ZrCuKTe3 in P21, No. 4 | ML-r²SCAN | ρ 5.2 g/cm3